Machine-learning estimates, not calculations

Compound, Method, Remark, Result
TaAs(101)/Ta3AlC2(0001), ML-r2SCAN+rVV10, -, separation work 4 J/m2
Ta4N5(100)/ThNi2(10-11), ML-r2SCAN+rVV10, -, separation work 2.6 J/m2
LaSF(001)/orthorhombic perovskite BaTiO3(010), ML-r2SCAN+rVV10, -, separation work 1.4 J/m2
Cs2TeCl6(100)/CaO(100), ML-r2SCAN+rVV10, -, separation work 0.2 J/m2
Ta4AlC3(0001)/ZrTe5(021), ML-r2SCAN+rVV10, -, separation work 2.2 J/m2
Pd(100)/ZnAl2Se4(001), ML-r2SCAN+rVV10, this method failed a lab check: work of separation, separation work 1.8 J/m2
Nb3S4(11-20)/Zr(0001), ML-r2SCAN+rVV10, -, separation work 2.8 J/m2
P-6m2 WC(10-11) on P63mc CdSe(0001)A, ML-r2SCAN+rVV10, this method failed a lab check: work of separation, separation work 2.1 J/m2
Ni2B(110)/t-HfO2(100), ML-r2SCAN+rVV10, this method failed a lab check: work of separation, separation work 2 J/m2
P-3c1 Mg4Ta2O9(0001) on R-3c TeO3(0001), ML-r2SCAN+rVV10, -, separation work 1.9 J/m2
VRh3(110)/MgO2H2(0001), ML-r2SCAN+rVV10, this method failed a lab check: work of separation, separation work 0.7 J/m2
NaLuS2(0001)/SnSe2(0001), ML-r2SCAN+rVV10, -, separation work 0.4 J/m2
TaAs(001)/HfN(100), ML-r2SCAN+rVV10, -, separation work 2 J/m2
P-3m1 Mg3Nb6O11(11-20) on Fd-3m Bi2Sn2O7(110), ML-r2SCAN+rVV10, -, separation work 2.5 J/m2
RbTmO2(10-11)/GaSe(0001) [P63/mmc], ML-r2SCAN+rVV10, -, separation work 0.3 J/m2
ZrSi2(021)/Hf3AlN(001), ML-r2SCAN+rVV10, -, separation work 3 J/m2
Pt6Si5(001)/LaSb(100), ML-r2SCAN+rVV10, -, separation work 2 J/m2
HfRu(110)/TeO2(101), ML-r2SCAN+rVV10, this method failed a lab check: work of separation, separation work 2.8 J/m2
Pt2Ge3(100)/Sm2O2Te(101), ML-r2SCAN+rVV10, this method failed a lab check: work of separation, separation work 1.3 J/m2
Fm-3m Co(100) on R-3m Bi2Se3(0001), ML-r2SCAN+rVV10, this method failed a lab check: work of separation, separation work 1.8 J/m2
Tc(0001)/TbAs(100), ML-r2SCAN+rVV10, -, separation work 2.4 J/m2
Nb2C(0001) with a Li(110) overlayer, ML-r2SCAN+rVV10, "this method has passed no lab check, and failed one on pairs that react", ideal work of separation (W_sep) 2.3 J/m2
Ta2Se(001)/Bi2GeO5(100), ML-r2SCAN+rVV10, this method failed a lab check: work of separation, separation work 0.3 J/m2
TaAs2(20-1)/NaH(100), ML-r2SCAN+rVV10, this method failed a lab check: work of separation, separation work 0.5 J/m2